Estimates for ideal, clean interfaces

At the estimated r2SCAN+rVV10 level, diplatinum silicide (112) deposited on copper tantalum selenide (110) (remark: this method failed a lab check: work of separation) shows a work of separation (WoS) of 1.12 J/m².